| crystal | space group | system | method | remark | result |
|---|---|---|---|---|---|
| trigonal At1 K1 Mg1 Ni1 O6 | P312 | neutral O vacancy (VO), O-rich | ML-PBE0 | - | formation enthalpy 1.06 eV |
| rhombohedral La3 Mg2 Zn7 | R-3m | - | ML-DFT (r2SCAN) | - | heat of formation -0.30 eV per atom |
| Sr20.1Si14.8La6.2O58.9 glass | - | - | an ML model of a learned potential | - | ρ_mass 4.19 g/cm^3 |
| monoclinic O5 Sn3 Ti1 | P2_1 | - | ML-DFT (r2SCAN) | - | heat of formation -1.98 eV per atom |
| cubic ZrRu (111)/trigonal BaMg2Bi2 (0001) stack | - | - | ML-r2SCAN+rVV10 with HSE06 band edges | this method failed a lab check | n-type SBH 0.37 eV |
| (Al0.73Y0.16La0.11)2O3 glass | - | - | ML-r2SCAN+rVV10 | a learned potential made the glass | energy of formation -3.41 eV per atom |
| Co(0001) on B-ended W2B(001) (CuAl2 structure) | - | - | ML-r2SCAN+rVV10 | this method failed a lab check | interface separation energy 4.55 J/m2 |
| amorphous Y0.9Hf0.1O1.55/InGaP2 | - | - | ML-r2SCAN with hybrid band edges | a learned potential made the glass; this method failed a lab check | electron tunneling barrier 1.69 eV |
| antimonene monolayer on a TaN (100) electrode | - | - | ML-r2SCAN+rVV10 with HSE06 band edges | this method failed a lab check | n-type SBH 0.77 eV |
| hexagonal F5 Mn1 Sr1 | P6_3mc | - | ML-r2SCAN+U | - | electron band mass 11.7 mₑ |
| Na8AgBi2As | P1 | - | ML-hybrid DFT (HSE06) | - | estimated band gap 0.60 eV |
| InSe monolayer on a HfN (100) electrode | - | - | ML-r2SCAN+rVV10 | - | ideal work of separation (unrelaxed) 2.21 J/m2 |
| orthorhombic Ga1 O7 Sr2 Y1 Zn2 | Ima2 | - | ML-r2SCAN+U | - | electron band mass 0.41 mₑ |
| triclinic Cr3 Mn3 O16 V2 | P1 | - | ML-r2SCAN+U | - | estimated band gap 0.40 eV |
| triclinic Ba1 Ca1 Hg2 Mo2 O16 Te2 | P-1 | - | ML-r2SCAN+rVV10 | - | heat of formation -1.81 eV per atom |
| orthorhombic Se4 Si1 Sr2 | Pnma | Se self-interstitial (Se_i) | ML-hybrid DFT (HSE06) | further charges may be stable | (+/0) CTL above the VBM 0.55 eV |
| amorphous Dy0.7Hf0.3O1.65/GaN | - | - | ML-r2SCAN with hybrid band edges | a learned potential made the glass; this method failed a lab check; 4f levels left out | electron tunneling barrier 1.53 eV |
| Ni6Sn2Si | P-62m | - | ML-hybrid DFT (HSE06) | - | estimated band gap 0.00 eV |
| cubic VN (100)/monoclinic Y2SiO5 (20-1) stack | - | - | ML-r2SCAN+rVV10 with HSE06 band edges | this method failed a lab check | n-type SBH 2.33 eV |
| orthorhombic Cu12 Ga3 Ni1 Sr1 Zr4 | Pmm2 | - | ML-DFT (r2SCAN) | - | estimated band gap 0.00 eV |
| Pt (111)/rock salt-type ZrN (110) | - | - | ML-r2SCAN+rVV10 | this method failed a lab check | interface separation energy 4.19 J/m2 |
| Re (0001)/ilmenite-type MgTiO3 (10−14) | - | - | ML-r2SCAN+rVV10 | this method failed a lab check | interface separation energy 1.40 J/m2 |
| Mg2MnAu8 | C2/m | - | ML-DFT (r2SCAN) | - | estimated band gap 0.00 eV |
| Cr (110)/rock salt-type LiF (110) | - | - | ML-r2SCAN+rVV10 with HSE06 band edges | - | n-type SBH 5.23 eV |
| cubic Mg (magnesium) | Pm-3n | (1 1 0) facet | ML-r2SCAN+rVV10 | - | work function φ 3.70 eV |
| orthorhombic Cu2 Mg1 Se2 | Pnnm | Ni dopant on a Se site (NiSe) | ML-r2SCAN with HSE06 band edges | further charges may be stable | (0/-) CTL above the VBM 0.86 eV |
| triclinic Mn2 O9 S1 Ti1 V1 | P-1 | - | ML-r2SCAN+U+rVV10 | - | shear modulus 39.3 GPa |
| MoN/diamond (001) | - | - | ML-DFT (r2SCAN) | - | interfacial energy per unit area (γ_int) 0.99 J/m2 |
| bcc V (110)/cubic BaSnO3 (110) interface, lattice match 2 | - | - | ML-r2SCAN+rVV10 | this method failed a lab check | work of separation per unit area 3.87 J/m2 |
| orthorhombic Al1 Cu1 S5 Y2 | Cmc2_1 | - | ML-DFT (r2SCAN) | - | static dielectric constant ε_0 16.9 |
| MoSSe monolayer (Se side down) on a Ti2CCl2 electrode | - | - | ML-r2SCAN+rVV10 with HSE06 band edges | this method failed a lab check | n-type SBH 1.10 eV |
| tetragonal ZnGeP2 (zinc germanium phosphide) | I-42d | (1 1 0) facet | ML-DFT (r2SCAN) | - | E_vac − E_VBM 5.54 eV |